Estimated by a model fitted to DFT

hexagonal NbAu2 (10-10) deposited on A15 W (111); ML-r2SCAN+rVV10; interfacial work of separation: 5.98 J/m2
monoclinic MoTe2 (001) deposited on t-HfO2 (100); ML-r2SCAN+rVV10 (remark: this method failed a lab check: work of separation); interfacial work of separation: 0.44 J/m2
NaCl-type InTe (100) deposited on orthorhombic YGe (001); ML-r2SCAN+rVV10; interfacial work of separation: 1.05 J/m2
Pbam Ti9Se2(010) on P63/mmc Tc(0001); ML-r2SCAN+rVV10; interfacial work of separation: 3.29 J/m2
L12 TmIn3 (100) deposited on cubic HfC (100); ML-r2SCAN+rVV10; interfacial work of separation: 2.27 J/m2
hexagonal Co (10-10) deposited on face-centered cubic Al (111); ML-r2SCAN+rVV10; interfacial work of separation: 3.81 J/m2
cubic Cu3Au (100) deposited on WC-type ZrTe (10-10); ML-r2SCAN+rVV10; interfacial work of separation: 1.42 J/m2
Mn5Si3-type Ti5Si3 (10-10) deposited on cubic GeTe (111); ML-r2SCAN+rVV10 (remark: this method failed a lab check: work of separation); interfacial work of separation: 2.65 J/m2
P4/mmm TiAlN2(001) [rock salt (100)] on P4/nmm SrHCl(001); ML-r2SCAN+rVV10 (remark: this method failed a lab check: work of separation); interfacial work of separation: 0.63 J/m2
I41/amd Sn(100) on Cmcm LaRh(001); ML-r2SCAN+rVV10; interfacial work of separation: 2.12 J/m2
monoclinic Ga2Se3 (010) deposited on rhombohedral NaInS2 (10-14); ML-r2SCAN+rVV10; interfacial work of separation: 0.53 J/m2
hexagonal Hf3Al3C5 (0001) deposited on α-CaF2 (111); ML-r2SCAN+rVV10 (remark: this method failed a lab check: work of separation); interfacial work of separation: 1.28 J/m2
cubic PbTiO3 (100) deposited on layered perovskite Ca3Ti2O7 (100); ML-r2SCAN+rVV10; interfacial work of separation: 2.85 J/m2
body-centered cubic W (111) deposited on cubic NaF (100); ML-r2SCAN+rVV10 (remark: this method failed a lab check: work of separation); interfacial work of separation: 0.55 J/m2
tetragonal CuAl2 (110) deposited on CsCl-type TiRe (100); ML-r2SCAN+rVV10; interfacial work of separation: 5.05 J/m2
Ti-ended Ti2SnC (0001)/Ru (0001) interface; ML-r2SCAN+rVV10 (remark: this method has passed no lab check, and failed one on pairs that react); interfacial work of separation: 5.59 J/m2
cubic BP (100) deposited on cubic ScPdSb (100); ML-r2SCAN+rVV10; interfacial work of separation: 2.47 J/m2
Im-3m W(110) on F-43m AlP(110); ML-r2SCAN+rVV10 (remark: this method failed a lab check: work of separation); interfacial work of separation: 2.94 J/m2
trigonal HfS2 (0001) deposited on wurtzite-stannite Cu2MgSiS4 (010); ML-r2SCAN+rVV10; interfacial work of separation: 0.31 J/m2
body-centered cubic W (110) deposited on CrB-type TaB (010); ML-r2SCAN+rVV10; interfacial work of separation: 6.37 J/m2
α-Ti3SiC2 (10-12) deposited on hexagonal GaS (0001); ML-r2SCAN+rVV10 (remark: this method failed a lab check: work of separation); interfacial work of separation: 0.62 J/m2
tetragonal Ta2Si (101) deposited on rhombohedral NaHoS2 (10-14); ML-r2SCAN+rVV10 (remark: this method failed a lab check: work of separation); interfacial work of separation: 1.37 J/m2
γ-Ni (111) deposited on pyrite-type PdSb2 (111); ML-r2SCAN+rVV10; interfacial work of separation: 2.59 J/m2
I4/mcm Co2B(110) on P63/mmc Ta3AlC2(0001); ML-r2SCAN+rVV10; interfacial work of separation: 5.37 J/m2